Estimates for ideal, clean interfaces

With ML-r²SCAN+rVV10, we obtain for Pm-3m KZnF3(100) on P-3m1 Sm2O2Se(01-11) a work of separation W_sep of 1.01 J/m².
Calculations on hexagonal lanthanum(0001) with a molybdenum(110) overlayer with ML-r²SCAN+rVV10 yield a work of separation W_sep of 3.13 J/m².
Calculations on F-43m SiGe(110) on I4/mmm Na2HgO2(001) with ML-r²SCAN+rVV10 yield a work of separation W_sep of 0.33 J/m².
With ML-r²SCAN+rVV10, we obtain for boron suboxide (01-12) with a Ge2ON2(110) overlayer a work of separation W_sep of 3.52 J/m².